Machine-learning estimates, not calculations

With ML-estimated HSE06, we obtain for the Pt_C-C_i pair in 4H-SiC [P63mc] a charge-conserving binding energy for Pt_C(+1) + C_i(+1) → Pt_C–C_i(+2) of 2 eV.

Calculations on S at an O site beside Ge at a Zn site in zincite (ZnO) with estimated HSE06 (remark: shallow levels aren't counted) yield a ε(+1/0) − E_V of 2.37 eV.

Calculations on carbon substituting for zinc next to copper substituting for zinc in zinc-blende ZnS [F-43m] with ML-estimated HSE06 (remark: shallow levels aren't counted) yield a ε(+1/-1) referenced to the valence band edge of 2.02 eV.

With ML-estimated HSE06, we obtain for the Be_Al-Fe_Al pair in alpha-Al2O3 (remark: shallow levels aren't counted) a position of the +2/+1 level above the VBM of 0.39 eV.

With surrogate HSE06, we obtain for F on O's site next to interstitial Co in rutile TiO2 an association energy for F_O(+1) + Co_i(+3) → F_O–Co_i(+4) of -0.08 eV.

Calculations on a nearest-neighbor pair of Cd replacing an Al atom and a Ba_Al substitution in wurtzite AlN with estimated HSE06 yield a binding energy evaluated at the conduction band's bottom of -0.45 eV.

With surrogate HSE06, we obtain for the first-neighbour pair formed by one Fe atom in an interstitial position and the V_Si defect in α-quartz SiO2 a binding energy for v_Si(0) + Fe_i(+1) → v_Si–Fe_i(+1) of 3.98 eV.

Calculations on Na substituting for Hf with Na occupying one Hf site as its nearest neighbour in HfZrO4 [Pc] (an ordered alloy) with estimated HSE06 yield a complex binding energy with E_F at the host's own trapped hole's level of 0.77 eV.